Output of a DFT surrogate for real and hypothetical materials (not calculations).

ML-r2SCAN gives In2HfGeTe6 (space group P-3) a r2SCAN-calculated ε_inf of 12.6.